Q: What does ML-r2SCAN+rVV10 give for WSi2(101) (molybdenum disilicide structure) with a Ru(0001) overlayer (remark: this method failed a lab check)?
A: The W_sep is 4.7 J/m².

Q: What does ML-r2SCAN+rVV10 give for TaN-terminated Ta2N(10−11) (ε-Fe2N structure) with a Sc(0001) overlayer (remark: this method failed a lab check)?
A: The W_sep is 3.6 J/m².

Q: What does ML-r2SCAN+rVV10 give for TiSi2(001) (C54 structure) with a Mo(110) overlayer (remark: this method failed a lab check)?
A: The W_sep is 4.6 J/m².

Task: estimate the ML-r2SCAN+rVV10 result for Mo-terminated Mo2B(001) (CuAl2 structure) with an Ag(001) overlayer (remark: this method failed a lab check).
Answer: W_sep 3.0 J/m²